formula  space group  functional  remark  result
amorphous Hf53B27Si20 oxide  -  ML-DFT (r2SCAN)  a learned potential made the glass  static relative permittivity ε_r 10.6
La2TeS2  C2  ML-r2SCAN+rVV10  -  bulk modulus B_0 57 GPa
Ge₀.₂₅Si₀.₇₅/Sn₀.₁₂₅Si₀.₈₇₅, coherently strained to (110)-oriented Si₀.₉₅Ge₀.₀₅  -  ML-HSE06 + SOC  this method failed a lab check  valence band offset (Si₀.₇₅Ge₀.₂₅ relative to Si₀.₈₇₅Sn₀.₁₂₅) -0.27 eV
Mg4MnTaN6  P-1  ML-DFT-PBEsol  -  bulk modulus B_0 183 GPa